# Approximate values from a learned model for known or invented materials (not first-principles results)

With ML-r²SCAN+rVV10, we obtain for CuInS2(110) [I-42d] with a Mg(0001) [P63/mmc] overlayer a shortest interatomic distance across the interface of 2.44 Å.
With ML-r²SCAN+rVV10, we obtain for I4/mcm TiSb2(101) on P42/mnm TiO2(100) a shortest interatomic distance across the interface of 1.90 Å.